Estimated by a model fitted to DFT

Calculations on cubic Bi$_{2}$Ru$_{2}$O$_{7}$(111) on top of cubic PbSe(111) with ML-estimated r²SCAN+rVV10 (remark: this method failed a lab check: work of separation) yield a work of interfacial separation of 0.63 J/m2. With ML-estimated r²SCAN+rVV10, we obtain for cubic LaMg$_{3}$(111) on top of tetragonal SrGa$_{4}$(112) a work of interfacial separation of 1.75 J/m2. With ML-estimated r²SCAN+rVV10, we obtain for P21/c Pd7Se2(001) on Cmcm Ta3N5(001) (remark: this method failed a lab check: work of separation) a work of interfacial separation of 1.95 J/m2. Calculations on monoclinic BiVO$_{4}$(110) on top of orthorhombic BaBr$_{2}$(101) with ML-estimated r²SCAN+rVV10 yield a work of interfacial separation of 0.51 J/m2. With ML-estimated r²SCAN+rVV10, we obtain for cubic Fe$_{3}$O$_{4}$(110) on top of orthorhombic LaLuO$_{3}$(001) (remark: this method failed a lab check: work of separation) a work of interfacial separation of 2.41 J/m2. With ML-estimated r²SCAN+rVV10, we obtain for hexagonal ZrTe(10-11) on top of orthorhombic MoO$_{3}$(100) (remark: this method failed a lab check: work of separation) a work of interfacial separation of 2.67 J/m2. Calculations on cubic Ni(100) on top of orthorhombic CsO(011) with ML-estimated r²SCAN+rVV10 (remark: this method failed a lab check: work of separation) yield a work of interfacial separation of 0.53 J/m2. Calculations on cubic Ag(111) on top of tetragonal CrO$_{2}$(101) with ML-estimated r²SCAN+rVV10 yield a work of interfacial separation of 1.45 J/m2. With ML-estimated r²SCAN+rVV10, we obtain for I41md TaP(103) on Fm-3m CoSi2(111) a work of interfacial separation of 2.2 J/m2. Calculations on orthorhombic ZnGeN$_{2}$(010) on top of orthorhombic CaMnO$_{3}$(010) with ML-estimated r²SCAN+rVV10 yield a work of interfacial separation of 2.92 J/m2. With ML-estimated r²SCAN+rVV10, we obtain for cubic HoHg(110) on top of cubic Li(110) a work of interfacial separation of 1.49 J/m2. Calculations on P-3m1 Ta2C(01-11) on R-3m PtCoO2(01-12) with ML-estimated r²SCAN+rVV10 yield a work of interfacial separation of 3.34 J/m2.